Surrogate-model predictions

## cuprite Cu2O, Ta_i migration, charge state +4
estimated r2SCAN meta-GGA results
migration barrier: 0.93 eV

## 4H-SiC, Al atom occupying a Si lattice site complexed with a F interstitial defect
ML-estimated HSE06 hybrid DFT results
binding energy for Fermi level in the middle of the gap (> 0 is attractive): -0.22 eV